Q: What does ML-DFT (r2SCAN) give for monoclinic CsF₁₄FrW₂ (P2/c, no. 13)?
A: The predicted bandgap is 4.93 eV.

Q: What does ML-DFT (r2SCAN) give for monoclinic C₉H₉BrO (P2₁/c, no. 14)?
A: The predicted bandgap is 3.39 eV.